- Na2DyReS6 [P21/c], (001) surface: ML-r²SCAN (remark: 4f levels left out) ionization potential (IP) 5.35 eV
- Sr3Sc2O5Se (001) surface [P4/mmm]: ML-r2SCAN+rVV10 ionization potential (IP) 6.12 eV